Estimated by a model fitted to DFT

Crystal & Space group & System & Method & Result \\
\hline
monoclinic ZrO$_2$ & - & pair made of F substituting for O and Be substituting for Zr & surrogate HSE06 & pair binding energy (positive = bound) for Be$_{\mathrm{Zr}}^{2-}$ + F$_{\mathrm{O}}^{+}$ -> (Be$_{\mathrm{Zr}}$–F$_{\mathrm{O}}$)$^{-}$ 1.01 eV \\
alpha-quartz GeO2 & P3121 & Li on Ge's site next to O on Ge's site & surrogate HSE06 & pair binding energy (positive = bound) for Li$_{\mathrm{Ge}}^{+}$ + O$_{\mathrm{Ge}}^{+}$ -> (Li$_{\mathrm{Ge}}$–O$_{\mathrm{Ge}}$)$^{2+}$ 1.78 eV \\
bixbyite In$_2$O$_3$ & Ia$\bar{3}$ & pair made of Te substituting for O and Mo substituting for In & ML-estimated HSE06 & pair binding energy (positive = bound) for Mo$_{\mathrm{In}}^{3+}$ + Te$_{\mathrm{O}}^{0}$ -> (Mo$_{\mathrm{In}}$–Te$_{\mathrm{O}}$)$^{3+}$ 0.31 eV \\
C & Fd-3m & In on C's site next to La on C's site & ML-estimated HSE06 & pair binding energy (positive = bound) for n-type limit, E$_F$ = E$_c$ -0.28 eV \\
beta-Ga2O3 & C2/m & Fe on Ga's site next to interstitial Cr & ML-predicted HSE06 & pair binding energy (positive = bound) for Fe$_{\mathrm{Ga}}^{0}$ + Cr$_{\mathrm{i}}^{3+}$ -> (Fe$_{\mathrm{Ga}}$–Cr$_{\mathrm{i}}$)$^{3+}$ 0.08 eV \\
low quartz (SiO$_2$) & - & pair made of a Fe interstitial and a C interstitial & surrogate HSE06 & pair binding energy (positive = bound) for C$_{\mathrm{i}}^{+}$ + Fe$_{\mathrm{i}}^{+}$ -> (C$_{\mathrm{i}}$–Fe$_{\mathrm{i}}$)$^{2+}$ -0.29 eV \\
zincite (ZnO) & - & pair made of an O antisite on the Zn site and Fe substituting for Zn & estimated HSE06 & pair binding energy (positive = bound) for E$_F$ = E$_v$ + E$_g$/2 0.6 eV \\
monoclinic HfO$_2$ & P2$_1$/c & pair made of a Cu interstitial and F substituting for O & ML-predicted HSE06 & pair binding energy (positive = bound) for F$_{\mathrm{O}}^{+}$ + Cu$_{\mathrm{i}}^{+}$ -> (F$_{\mathrm{O}}$–Cu$_{\mathrm{i}}$)$^{2+}$ -0.09 eV \\
alpha-Al2O3 & R-3c & Ti on Al's site next to interstitial Cu & ML-estimated HSE06 & pair binding energy (positive = bound) for Ti$_{\mathrm{Al}}^{-}$ + Cu$_{\mathrm{i}}^{-}$ -> (Ti$_{\mathrm{Al}}$–Cu$_{\mathrm{i}}$)$^{2-}$ 0.59 eV \\
wurtzite GaN & - & pair made of P substituting for N and Ni substituting for Ga & surrogate HSE06 & pair binding energy (positive = bound) for neutral pair from neutral constituents 0.8 eV \\
cubic Y2O3 & Ia-3 & Ge on Y's site next to S on O's site & ML-predicted HSE06 & pair binding energy (positive = bound) for n-type limit, E$_F$ = E$_c$ 1.13 eV \\
zinc-blende BAs & - & pair made of Ba substituting for B and an As antisite on the B site & estimated HSE06 & pair binding energy (positive = bound) for neutral pair from neutral constituents 0.82 eV \\